Machine-learning estimates, not calculations

monoclinic HfO2, F at an interstitial site adjacent to P occupying one O site
functional: ML-predicted HSE06
binding energy when E_F lies at the conduction band's bottom: 0.25 eV